Predictions of a model fitted to DFT for materials that may not exist (not simulated directly)

| compound | symmetry | case | method | remark | result |
|---|---|---|---|---|---|
| HfMn2SnGe2Ru | P63/mmc | - | ML-r²SCAN | - | shear modulus of elasticity 56 GPa |
| NaBiTeS(21-34) surface | R3m | - | ML-r2SCAN+rVV10 | - | surface energy per unit area 0.47 J/m2 |
| GaAs/Ga0.8125In0.1875As interface grown on In0.25Ga0.75As(001) | - | - | ML-HSE06 + spin-orbit coupling | this method failed a lab check | VBO (GaAs − In0.1875Ga0.8125As) 0.05 eV |
| RuB2 on InAlAs2(001) | - | - | ML-r²SCAN | - | γ_int 1.53 J/m2 |
| LaBe2N2 | P4/mbm | - | ML-r2SCAN+rVV10 | - | plasma frequency ω_p 4.11 eV |
| Cs2PbCdSe4 | C2 | F incorporated on the Se sublattice | ML-HSE06 | further charges may be stable | (0/+1) thermodynamic transition level above the valence band edge 1.22 eV |
| monolayer arsenene/Au(110) | - | - | ML-r2SCAN+rVV10 with HSE06 band edges | this method failed a lab check | n-type Schottky barrier 0.65 eV |
| BAlO3(010) surface | C2/m | - | ML-r2SCAN+rVV10 | - | ionization potential (IP) 6.90 eV |
| KGaF4 | Pnma | - | ML-HSE06 | - | predicted VBM–CBM gap 7.97 eV |
| Al0.375In0.625As/AlSb0.5P0.5 interface grown on InP(001) | - | - | ML-HSE06 + spin-orbit coupling | this method failed a lab check | VBO (In0.625Al0.375As − AlP0.5Sb0.5) -0.07 eV |
| Ba2Ti4MgAs3 | P-4m2 | - | ML-r²SCAN | - | plasma frequency ω_p 1.67 eV |
| Hf4RhPt3 | Pmm2 | - | ML-r²SCAN | - | predicted VBM–CBM gap 0.00 eV |
| Lu2Ti4O11 | C2/c | Nb on Ti's site | ML-DD-RSH-CAM | further charges may be stable | (0/+1) thermodynamic transition level above the valence band edge 4.78 eV |
| CsPt4Ge3 | Cmcm | - | ML-r²SCAN | - | ρ(300 K) 44.7 μΩ-cm |
| TiPdGe on an AlN(000-1) substrate | - | - | ML-r²SCAN | - | γ_int 1.84 J/m2 |
| Hf0.49Sr0.21Si0.2Zr0.1O1.79 glass | - | - | ML-r2SCAN+rVV10 | a learned potential made the glass | formation energy relative to the pure elements -3.51 eV per atom |
| Cu7NiSe8O4 | P-1 | - | ML-r2SCAN+rVV10 | - | formation energy -0.36 eV per atom |
| Tl2HgSiS4 | I-42m | - | ML-r2SCAN+rVV10 | - | shear modulus of elasticity 13.2 GPa |
| W(110) on NaF(001) (rock salt structure) | - | - | ML-r2SCAN+rVV10 | this method failed a lab check | work of interfacial separation per unit area 0.42 J/m2 |
| CsAuCl3(001) [I4/mmm] contacted by RuAl(100) [Pm-3m] | - | - | ML-r2SCAN+rVV10 with HSE06 band edges | this method failed a lab check | n-type Schottky barrier -0.05 eV |
| ZnO/Ga0.875In0.125N interface grown on ZnO(0001) | - | - | ML-HSE06 + spin-orbit coupling | this method failed a lab check | VBO (ZnO − In0.125Ga0.875N) -0.07 eV |
| Rb2Ni2SeO6 | C2/m | - | ML-r2SCAN+U | - | predicted VBM–CBM gap 2.80 eV |
| Si3N4(10-10) [P63/m] contacted by Y3Ge5(011) [Fdd2] | - | - | ML-r2SCAN+rVV10 with HSE06 band edges | this method failed a lab check | n-type Schottky barrier 3.66 eV |
| amorphous Sc0.7La0.3O1.5 on a GaN substrate | - | - | ML-r2SCAN with hybrid band edges | a learned potential made the glass; this method failed a lab check | conduction band offset (Sc0.7La0.3O1.5 relative to GaN) 1.73 eV |